Surrogate-model predictions

cubic ZrIr3(110)/cubic CdTe(110) junction by ML-predicted r2SCAN+rVV10 (remark: this method failed a lab check: work of separation) => W_sep 2 J/m²